Estimated by a model fitted to DFT

Q: What does ML-HSE06 give for a pair made of a Fe atom occupying an Al lattice site and a Li atom occupying an Al lattice site (Fe_Al–Li_Al) in wurtzite AlN (space group P63mc) (remark: shallow levels aren't counted)?
A: The transition level below conduction band (0/-1) is 4.46 eV.

Q: What does ML-predicted HSE06 give for As on C's site next to interstitial Mn in C (space group Fd-3m) (remark: shallow levels aren't counted)?
A: The transition level below conduction band (+1/0) is 1.76 eV.